A fitted model's guesses:

ML-r2SCAN+rVV10 predicts that two-layer NaW2O2Br6 (remark: this method failed a lab check) has a work of separation of 0.242 J/m².

ML-r2SCAN+rVV10 predicts that two-layer Bi2Te2S (remark: this method failed a lab check) has a work of separation of 0.289 J/m².